Surrogate-model predictions

compound, space group, system, method, remark, result
zinc-blende ZnS, -, Cl interstitial beside an Ag atom occupying a Zn site, ML-predicted HSE06, -, binding energy (positive if they attract) (Ag_Zn(0) + Cl_i(+1) → Ag_Zn–Cl_i(+1)) 0.42 eV
ZnO, -, "Mo atom at an interstitial site carrying total charge +3, wurtzite", ML-r2SCAN, -, rate-limiting migration barrier 1.21 eV
α-quartz SiO2, -, first-neighbour pair formed by the S-on-O substitution and the Hf_Si substitutional defect, ML-estimated HSE06, shallow levels aren't counted, +4/+3 ionization level above the VBM 0.21 eV
monoclinic HfO2, -, Sr substituting for Hf and interstitial Na on neighbouring sites, estimated HSE06, shallow levels aren't counted, "+2/+1 level, VBM-referenced 0.33 eV"
θ-Al2O3, -, nearest-neighbour pair of the N interstitial and an extra H atom between lattice sites, surrogate HSE06, shallow levels aren't counted, location of ε(0/-2) above the valence band edge 5.38 eV
beta-Ga2O3, C2/m, substitutional Mo on the Ga sublattice beside Li on the Ga site, ML-predicted HSE06, -, binding energy (positive if they attract) (between neutral defects) 4.15 eV
wurtzite GaN, -, Ba on Ga's site next to Zr on Ga's site, ML-estimated HSE06, shallow levels aren't counted, ε(+1/0) − E_V 0.67 eV